Approximate values from a learned model for possibly hypothetical materials (not simulated directly):

Calculations on the (107) surface of Ta₂Cr₃B₄ in Immm, No. 71 with an ML model of the study of adsorption in HSE06+D4 (starting from r2SCAN's structures) yield an adsorption energy of CO by HSE06+D4 of -2.51 eV.

With ML-r2SCAN meta-GGA, we obtain for CaZnSi₂P₄ in I-4, No. 82 (remark: without LO-TO splitting) a highest zone-center phonon of 490 cm⁻¹.

Calculations on a cubic AgBr(100)/tetragonal TaP(101) stack, coincidence cell 4 with ML-r2SCAN+rVV10 (remark: this method failed a lab check) yield a work of separation of 1.48 J/m².

With an ML model of the study of a defect (r2SCAN, against HSE06's band edges), we obtain for a hydrogen interstitial defect (Hᵢ) in Cd₄SeS₃ in Pmn2₁, No. 31 (remark: further charges may be stable) a defect's formation energy in mid-gap, under the growth that favours it of 1.20 eV.

Calculations on a neutral strontium vacancy (V(Sr)) in Sr₈In₂Al in Immm, No. 71 (Sr-rich growth conditions) with ML-r2SCAN meta-GGA yield a formation energy of 0.81 eV.

Calculations on Ru(0001) on CaWO4(001) (scheelite structure) with ML-r2SCAN+rVV10 (remark: this method failed a lab check) yield a work of separation of 0.97 J/m².

Calculations on hexagonal Hf₅Ge₃(10-10)/cubic perovskite RbCaF₃(100) with ML-r2SCAN+rVV10 with HSE06 band edges (remark: this method failed a lab check) yield an electron barrier of 1.17 eV.

With ML-r2SCAN+rVV10, we obtain for the (0001) surface of KLiSeF₆ in P312, No. 149 an ionization energy of 5.94 eV.